Task: estimate the ML-r2SCAN+rVV10 result for the K(110)/K2NiF4-type Sr$_{2}$TiO$_{4}$(001) interface (remark: this method failed a lab check).
Answer: W$_{sep}$ 0.37 J m-2

Q: What does ML-r2SCAN give for the (101) facet of Cs2 S3 Sn2 (#15)?
A: The valence band maximum below the vacuum level is 3.79 eV.

Q: What does ML-r2SCAN+rVV10 give for monolayer GeSe supported on W(110)?
A: The unrelaxed separation energy per unit area is 4.05 J m-2.

Task: estimate the ML-r2SCAN with HSE06 band edges result for the YPd$_{3}$/InP(110) interface (remark: this method failed a lab check).
Answer: barrier height Φ$_{Bn}$ 0.33 eV

Q: What does ML-r2SCAN+rVV10 give for glassy Te$_{38}$S$_{37}$Sb$_{25}$ (remark: a learned potential made the glass)?
A: The formation energy per atom is -0.05 eV per atom.

Q: What does ML-r2SCAN give for Al3Cd on amorphous SiO2 (remark: a learned potential made the glass; this method failed a lab check)?
A: The effective work function is 3.82 eV.

Q: What does ML-r2SCAN+rVV10 give for the tetragonal SrHBr(001)/tetragonal GdVO$_{4}$(100) interface (remark: this method failed a lab check)?
A: The W$_{sep}$ is 0.46 J m-2.

Task: estimate the ML-r2SCAN+rVV10 result for the Ir(111)/ζ-Fe2N-type V$_{2}$C(110) interface (remark: this method failed a lab check).
Answer: W$_{sep}$ 5.04 J m-2